AsSBr [Pnma, #62] was studied in ML-r²SCAN+rVV10, where its average electron effective mass equals 0.39 m_e.
Rb₂Al₂Sb₂O₇ [P3̄m1, #164] was studied in ML-r²SCAN+rVV10, where its average electron effective mass equals 0.78 m_e.
Rb₃In₂RhO₆ [P1̄, #2] was studied in ML-DFT (r2SCAN), where its average electron effective mass equals 0.53 m_e.
Within ML-DFT (r2SCAN), Ra3Sc2O5F2 [I4/mmm] is found to have an average electron effective mass of 0.54 m_e.
Li4Mn2TiSnO8 [P4122] was studied in ML-r²SCAN+U, where its average electron effective mass equals 1.93 m_e.
Sr₂Zr₂Al₄InReN₁₀ [P2₁, #4] was studied in ML-DFT (r2SCAN), where its average electron effective mass equals 2.51 m_e.
SrCaTi₂N₄ [P4mm, #99] was studied in ML-DFT (r2SCAN), where its average electron effective mass equals 0.40 m_e.
Within ML-DFT (r2SCAN), Bi₃ReO₈ [P2₁/c, #14] is found to have an average electron effective mass of 1.83 m_e.
TlOsH₂Br₈ [C2/m, #12] was studied in ML-r²SCAN+rVV10, where its average electron effective mass equals 2.41 m_e.
Within ML-r²SCAN+rVV10, C₁₀H₉ClO₃ [P1̄, #2] is found to have an average electron effective mass of 6.8 m_e.
AuYS₂ [R3̄m, #166] was studied in ML-DFT (r2SCAN), where its average electron effective mass equals 0.51 m_e.
CsAcO₂ [P2₁/c, #14] was studied in ML-DFT (r2SCAN), where its average electron effective mass equals 0.42 m_e.
NaMg2CoH8 [P-31m] was studied in ML-DFT (r2SCAN), where its average electron effective mass equals 0.71 m_e.
Na12Lu3Mo5N17 [C2/c] was studied in ML-DFT (r2SCAN), where its average electron effective mass equals 1.63 m_e.
Na2MgZnO3 [P41212] was studied in ML-DFT (r2SCAN), where its average electron effective mass equals 0.38 m_e.
C₆H₄VNO₂ [Fdd2, #43] was studied in ML-r²SCAN+rVV10, where its average electron effective mass equals 7.1 m_e.
Cu₂InAlSe₂S₂ [C2, #5] was studied in ML-DFT (r2SCAN), where its average electron effective mass equals 0.163 m_e.
Within ML-r²SCAN+rVV10, K₂NiRh₂Se₂S₄ [P312, #149] is found to have an average electron effective mass of 1.10 m_e.
Within ML-r²SCAN+rVV10, KNa₂TlCl₆ [R3, #146] is found to have an average electron effective mass of 1.52 m_e.
NaCeO₂ [R3̄m, #166] was studied in ML-r²SCAN+U, where its average electron effective mass equals 1.60 m_e.
BaSb4Se7 [Pc] was studied in ML-r²SCAN+rVV10, where its average electron effective mass equals 0.45 m_e.
Within ML-DFT (r2SCAN), NaPN₂ [C2/c, #15] is found to have an average electron effective mass of 0.53 m_e.
Sr₆Ca₃AlCr₁₆O₃₇ [C2, #5] was studied in ML-r²SCAN+U, where its average electron effective mass equals 15.8 m_e.
Within ML-DFT (r2SCAN), SrLuCuSe₃ [Cmcm, #63] is found to have an average electron effective mass of 0.58 m_e.